Surrogate-model predictions

estimated HSE06 predicts that the Ge_Al-Mo_Al pair in α-Al2O3 has a binding energy (positive if they attract) (Fermi level at the conduction band's bottom) of -0.38 eV.

ML-HSE06 gives a single La atom replacing Zn next to Ba substituting for Ga in InGaZnO4 [P2/m] (an ordered alloy) an energy released by the reaction Ba_Ga(0) + La_Zn(+1) → Ba_Ga–La_Zn(+1) of 0.23 eV.

estimated HSE06 gives P on N's site next to Se on N's site in wurtzite GaN (remark: shallow levels aren't counted) a distance of the +2/+1 level below the conduction band of 3.17 eV.

estimated HSE06 gives Hf in interstitial configuration [+1] in CaF2 (fluorite-type) a rate-limiting migration barrier of 1.94 eV.

ML-estimated HSE06 gives substitutional Zr on the Si sublattice paired with a vacant N site in Si2N2O [Cmc21] (remark: shallow levels aren't counted) a 0/-1 level relative to the VBM of 3.39 eV.

surrogate HSE06 gives Ni replacing an In atom paired with Ti substituting for In in zinc-blende InP (remark: shallow levels aren't counted) an energy of the 0/-1 transition above the valence band top of 1.26 eV.

surrogate HSE06 gives a single H interstitial next to a single I atom replacing O in α-quartz GeO2 [P3121] (remark: shallow levels aren't counted) a thermodynamic +3/+2 level above the valence band of 0.08 eV.

ML-estimated HSE06 gives the Li_i defect as a nearest neighbour of one I atom in place of a host N atom in wurtzite AlN [P63mc] (remark: shallow levels aren't counted) a ε(+1/-1) referenced to the valence band edge of 5.29 eV.

ML-predicted r2SCAN gives the Zr_C–V_C complex with charge -2 in 4H-SiC a migration barrier of 4.09 eV.

ML-predicted r2SCAN predicts that Na substituting Ta and migrating via a Ta vacancy in TaC (rock-salt) has a migration barrier of 4.42 eV.

ML-HSE06 predicts that F in place of one N atom paired with interstitial B in h-BN (remark: shallow levels aren't counted) has a distance of the +1/0 level below the conduction band of 2.76 eV.

ML-HSE06 gives the Hf_Ga-Mg_Ga complex in zinc-blende GaAs a binding energy at E_F = mid-gap of 0.31 eV.

estimated HSE06 predicts that a complex of the Si vacancy and a C interstitial in silicon (remark: shallow levels aren't counted) has a E(+1/0) − E_VBM of 0.27 eV.

estimated HSE06 predicts that a Li atom at an interstitial site beside Zr at a La site in hexagonal La2O3 has a binding energy of the complex formed via Zr_La(-1) + Li_i(+1) → Zr_La–Li_i(0) of 0.48 eV.

surrogate r2SCAN gives mobile interstitial Sb in charge state +3 in LaAlO3 (rhombohedral) a migration barrier of 1.8 eV.

estimated HSE06 predicts that a single In atom replacing Si paired with substitutional Mg on the Si site at nearest-neighbour distance in hafnon, HfSiO4 has a binding energy of the -2 complex of -0.12 eV.

estimated r2SCAN predicts that P migration by the interstitial mechanism in CdTe [F-43m] (zinc-blende, charge +1) has a long-range migration barrier of 0.51 eV.

surrogate HSE06 gives the B_Hf-Fe_Zr complex in HfZrO4 [Pc] (an ordered alloy) a binding energy (positive if they attract) (B_Hf(+2) + Fe_Zr(+1) → B_Hf–Fe_Zr(+3)) of 0.42 eV.

ML-predicted HSE06 predicts that I on O's site next to In on Zr's site in monoclinic ZrO2 has an equilibrium binding energy at the conduction band's bottom of 0.67 eV.

surrogate r2SCAN predicts that Re_B bound to a nearest-neighbour B vacancy carrying total charge -1 in BAs [F-43m] (zinc-blende) has a migration barrier of 3.48 eV.

estimated HSE06 gives Y on the Hf site paired with interstitial Ni in polar orthorhombic HfO2 an energy gain upon Y_Hf(-1) + Ni_i(+2) → Y_Hf–Ni_i(+1) of 0.52 eV.

estimated HSE06 gives Zr occupying one Si site directly beside Mg substituting for Si in β-Si3N4 a stabilization energy of the pair in Mg_Si(0) + Zr_Si(0) + h⁺ → Mg_Si–Zr_Si(+1) of 0.71 eV.

estimated HSE06 predicts that the Ta_W-Zn_W pair in bulk 2H-WSe2 has a charge-conserving binding energy for Ta_W(-1) + Zn_W(-1) → Ta_W–Zn_W(-2) of -0.25 eV.

surrogate r2SCAN predicts that W on interstitial sites [+6] in SnO (tetragonal) has a migration barrier of 1.64 eV.